Machine-learning estimates, not calculations

{"compound": "MnGa(001) with an Ir₂Si(010) overlayer", "method": "surrogate r2SCAN+rVV10", "W_sep [J/m^2]": 4.4}
{"compound": "P63/mmc Co(10-11) on P42/mnm CoGa3(001)", "method": "surrogate r2SCAN+rVV10", "W_sep [J/m^2]": 3.3}